All values below are estimates from a machine-learned model of what the named method would give, not calculations or measurements. Some random noise has been added.

[estimated r2SCAN+rVV10] The relaxed work of separation (impurity left on the energetically preferred surface) for the Cu(111)/β-gallia-type Ga₂O₃(100) junction incorporating 9.5 atoms of H per square nanometre (remark: this method failed a lab check: a work of adhesion's change between two substrates) is about 0.5 J/m2.
Property: binding energy (positive if they attract) (between neutral defects); system: a Si-for-O substitution adjacent to Mo in an interstitial position (Si_O–Moᵢ) in rutile germanium dioxide (P4₂/mnm, No. 136); estimated HSE06 value: about 3.0 eV.
What does estimated HSE06 give for the pair binding energy for neutral pair from neutral constituents (> 0 is attractive) of a Sr–As defect pair (Sr$_{La}$–As$_{O}$) in hexagonal La$_2$O$_3$? 0.1 eV.
In this work, the binding energy (positive if they attract) (between neutral defects) for the La_Si-Taᵢ complex in diamond cubic Si (Fd3̄m) at the estimated HSE06 level is about 2.51 eV.
Evaluating the segregation energy per dopant atom for one C atom in an interstitial position at the interface that Ge(110) forms with IrGe (remark: an idealized interface) with estimated r2SCAN gives -2.57 eV.
Our estimated HSE06 estimate of the binding energy (positive if bound) for neutral pair from neutral constituents for Ni replacing Al next to a H interstitial in rhombohedral lanthanum aluminate is 1.4 eV.
The estimated r2SCAN+rVV10 result for the relaxed separation work (lower of the values for leaving the impurity on the film or on the substrate) of Sr(001) on SnO(001) with 2.00 ML of Cl trapped beneath the film (remark: this method failed a lab check: a work of adhesion's change between two substrates) is 0.28 J/m2.
We consider the Pd–Sc complex (Pd_Si–Sc_Ge) in zinc-blende SiGe (F-43m, atomically ordered alloy), for which the estimated HSE06 complex binding energy for neutral pair from neutral constituents (positive means attraction) is 1.8 eV.
For reference, the estimated r2SCAN work of separation (relaxed separated slabs minus the joined interface, per unit area, with the impurity on its preferred side) for RuO₂(110) covered first with 7.1e14 atoms/cm² of B and then with Pd(001) (remark: not checked against measurements) is 1.9 J/m2.
Turning to the As-Pt pair ($\mathrm{As_{Si}}$–$\mathrm{Pt_{i}}$) in sinoite (disilicon dinitride oxide), the estimated HSE06 pair binding energy for neutral pair from neutral constituents (> 0 is attractive) amounts to 2.1 eV.
For the Ti_i defect at an interface site in the VN (rock salt)/Si(001) stack (remark: an idealized interface), estimated r2SCAN gives the dopant segregation energy (best interface site relative to the semiconductor interior, negative if the interface is preferred) as -2.29 eV.
Density functional theory with estimated HSE06 puts the stepwise interstitial binding energy for the Ga4V cluster in diamond cubic Si (Fd-3m) after capturing a single Ag interstitial (remark: all defects neutral) at 3.32 eV.
Based on estimated r2SCAN+rVV10, the relaxed separation work (lower of the values for leaving the impurity on the film or on the substrate) for an overlayer of Ag(001) on corundum-type Al₂O₃(0001) with 5.1 atoms of H per square nanometre at the buried interface (remark: this method failed a lab check: a work of adhesion's change between two substrates) is estimated at 0.9 J/m2.
